At the ML-r2SCAN+U level, Ni₂Mn₃W(PO₄)₆ [R3, no. 146] shows an electron band mass of 6.8 m_e.